Output of a DFT surrogate (not calculations):

| Crystal | Symmetry | Theory | Energy separation to the next conduction band [eV] |
|---|---|---|---|
| Ca6Sn2NF | Fm-3m | ML-r²SCAN | 0.00 |
| triclinic Ca2Zn4H6Se2SO18 | P-1 | ML-r²SCAN | 0.72 |
| ZnP2O6 | Cc | ML-r²SCAN | 1.35 |
| CsLi2BSe3 | Pnma | ML-r²SCAN | 0.02 |
| Sc2TeS2 | Immm | ML-r2SCAN+rVV10 | 0.44 |
| monoclinic Tb2Ge2O7 | C2/c | ML-r²SCAN | 1.30 |
| monoclinic Cs2Na2ThTe4 | C2/m | ML-r2SCAN+rVV10 | 0.60 |
| tetragonal Cs2(NH3)4SeO4 | P-42_1c | ML-r2SCAN+rVV10 | 0.61 |
| monoclinic Rb2Li2ThTe4 | C2/m | ML-r2SCAN+rVV10 | 0.75 |
| Ba4Sn3H13Br5N3Cl5 | Cm | ML-r²SCAN | 0.16 |
| orthorhombic AgScO2 | Pna2_1 | ML-r²SCAN | 1.87 |
| monoclinic C10H5Cl4NS2 | P2_1 | ML-r2SCAN+rVV10 | 0.00 |
| monoclinic Zn2(SO4)(RuO3) | P2_1 | ML-r²SCAN | 0.06 |
| monoclinic AgAlSSe | Cc | ML-r2SCAN+rVV10 | 1.05 |
| triclinic Sm2SiO5 | P-1 | ML-r²SCAN | 0.24 |
| triclinic C22H16S2O2 | P-1 | ML-r2SCAN+rVV10 | 0.08 |
| rhombohedral Ba3Bi2Te2Se4 | R-3m | ML-r2SCAN+rVV10 | 0.42 |
| rhombohedral TlLuGa2S4 | R-3m | ML-r²SCAN | 0.34 |
| Ru4H3BSi12O12 | Cm | ML-r2SCAN+rVV10 | 0.12 |
| LaAcO4 | I41/a | ML-r²SCAN | 0.22 |
| monoclinic CaZnTeO5 | C2/c | ML-r²SCAN | 2.59 |
| triclinic Se10H20O3S2 | P-1 | ML-r2SCAN+rVV10 | 0.15 |
| monoclinic C6H4N2Te4 | P2_1/c | ML-r2SCAN+rVV10 | 0.01 |
| monoclinic SnSi23Se48 | C2 | ML-r²SCAN | 0.07 |